Surrogate-model predictions

rhombohedral NaInS₂(101̄1) covered by cubic RuAl(100) was studied in estimated r2SCAN+rVV10 (remark: this method failed a lab check: work of separation), where its W_sep equals 2.46 J m⁻².

Within estimated r2SCAN+rVV10, rhombohedral CaCN₂(011̄2) covered by tetragonal NbGa₃(112) (remark: this method failed a lab check: work of separation) is found to have a W_sep of 0.85 J m⁻².

Within estimated r2SCAN+rVV10, trigonal Ti₃O(0001) covered by cubic TiTc(110) is found to have a W_sep of 4.89 J m⁻².

cubic InSb(110) covered by orthorhombic YGe₃(010) was studied in estimated r2SCAN+rVV10 (remark: this method failed a lab check: work of separation), where its W_sep equals 1.46 J m⁻².